# Surrogate-model predictions for known or invented materials

Calculations on platinum vacancy diffusion in Pt (#225) (path: the easiest) with ML-r2SCAN on a learned potential's paths yield a migration energy of 1.27 eV. With ML-r2SCAN meta-GGA, we obtain for the (121) facet of Ag3Au4Pd5 (#25) an E_surf of 1.23 J/m². Calculations on Pmc21 ScAlN2(010) [wurtzite (10-10)] on Pnnm FeP2(001) with ML-r2SCAN+rVV10 with HSE06 band edges yield a valence band lineup (ScAlN2 measured from FeP2) of -1.61 eV. Calculations on Ca44Ti42La7B7 glass (at.%) with ML-r2SCAN meta-GGA (remark: a learned potential made the glass; the modulus is about 15% above a fully relaxed glass's) yield an elastic modulus (E) of 28.0 GPa. Calculations on the AlxGa1−xAs (x = 0.3125)/InxGa1−xAs (x = 0.6875) heterojunction on a (001) GaAs substrate with ML-HSE06 + spin-orbit coupling (remark: this method failed a lab check) yield a conduction band lineup (In0.6875Ga0.3125As measured from Al0.3125Ga0.6875As) of -0.76 eV. With ML-HSE06 + spin-orbit coupling, we obtain for the In0.125Ga0.875As0.5625Sb0.4375/AlAs heterojunction on a (001) InP substrate (remark: this method failed a lab check) a valence band lineup (In0.125Ga0.875As0.5625Sb0.4375 measured from AlAs) of 0.82 eV. Calculations on CsI (Pm-3m) with ML-r2SCAN+rVV10 (remark: without LO-TO splitting) yield an ω_max(Γ) of 105 cm^-1. With ML-r2SCAN meta-GGA, we obtain for Ga2Ge10Ta3V3 (#123) an intraband plasma frequency of 2.48 eV. With ML-r2SCAN meta-GGA, we obtain for BaLa2O6Po (#14) a predicted band gap of 2.99 eV. With ML-RPBE, we obtain for the (010) facet of Co7La5LiO2 (#8) a *OOH adsorption energy ΔE from RPBE of 1.69 eV. With ML-r2SCAN+U, we obtain for CoBa2F6 (C2/c) an electron effective mass m* of 43 m0. Calculations on amorphous In14Ta24Se62 with ML-r2SCAN+rVV10 (remark: a learned potential made the glass) yield an E_form of -0.74 eV per atom. With ML-r2SCAN+rVV10, we obtain for SiTe5Y5 (#12) an enthalpy of formation of -1.56 eV per atom. Calculations on an aluminum-on-magnesium substitution in MgO4W (#13) with ML-r2SCAN with HSE06 band edges (remark: further charges may be stable) yield a (1+/0) level relative to the valence band maximum of 4.08 eV. Calculations on amorphous Ga12Sb8Se3S77 (at.%) with ML-r2SCAN+D3 (remark: a learned potential made the glass) yield an E_form of -0.16 eV per atom. With an ML model of the study of adsorption in HSE06 (starting from r2SCAN+rVV10's structures), we obtain for the (011) facet of InO4P (#63) a HSE06-calculated hydrogen adsorption energy ΔE_H of 0.19 eV. Calculations on a tin-on-gallium substitution in AsGa (#216) with ML-HSE06 hybrid DFT (remark: further charges may be stable) yield a (1+/0) level relative to the valence band maximum of 1.37 eV. Calculations on the (111) facet of O4Pb2Sn (#135) with ML-r2SCAN+rVV10 yield an ionization potential (IP) of 5.27 eV. With ML-r2SCAN+rVV10, we obtain for Na2LaScCl8 (P42212) an effective mass of holes of 5.4 m0. With ML-r2SCAN meta-GGA, we obtain for Mg2Ni5P4 (#69) a modulus of rigidity of 44.0 GPa. With ML-r2SCAN+rVV10 with HSE06 band edges, we obtain for monolayer α-In2Se3 (octahedral In down) on Al(100) (remark: this method failed a lab check) an electron injection barrier of -0.01 eV. With ML-HSE06 hybrid DFT, we obtain for Co11Mg3O14 (#146) a predicted band gap of 3.39 eV. With ML-r2SCAN with HSE06's shift, we obtain for amorphous In25Ge32Te43 (at.%) (remark: a learned potential made the glass; this method failed a lab check) a predicted Tauc band gap of 0.30 eV. With ML-r2SCAN+rVV10, without spin-orbit coupling, averaged at 300 K, over all directions, we obtain for As2SrZn2 (#164) a direction-averaged hole mass of 0.35 m0.